Estimated by a model fitted to DFT

Within ML-estimated r2SCAN+rVV10, a CoPt(101) [P4/mmm]/La2BiO2(103) [I4/mmm] stack is found to have a work of separation W_sep of 1.8 J m⁻².
Within ML-estimated r2SCAN+rVV10, an indium monotelluride (111) [Fm-3m]/ZrPtGe(100) [Pnma] stack is found to have a work of separation W_sep of 2.5 J m⁻².
Within ML-estimated r2SCAN+rVV10, a BaNb7O9(001) [P4/mmm]/silica(100) [P41212] stack (remark: this method failed a lab check: work of separation) is found to have a work of separation W_sep of 2.3 J m⁻².
a Co2AlSi2(11-20) [P-3m1]/VRh3(110) [Pm-3m] stack was studied in ML-estimated r2SCAN+rVV10, where its work of separation W_sep equals 4.4 J m⁻².
a terbium monotelluride (100) [Fm-3m]/ruthenium dioxide (110) [P42/mnm] stack was studied in ML-estimated r2SCAN+rVV10, where its work of separation W_sep equals 2.9 J m⁻².
Within ML-estimated r2SCAN+rVV10, an osmium(0001) [P63/mmc]/SrMg2As2(10-11) [P-3m1] stack (remark: this method failed a lab check: work of separation) is found to have a work of separation W_sep of 1.5 J m⁻².
Within ML-estimated r2SCAN+rVV10, a rhodium(111) [Fm-3m]/Ti3InN(111) [Pm-3m] stack is found to have a work of separation W_sep of 5.4 J m⁻².
R-3c LaAlO3(11-20) on P42/nmc ZrO2(001) was studied in ML-estimated r2SCAN+rVV10, where its work of separation W_sep equals 1.6 J m⁻².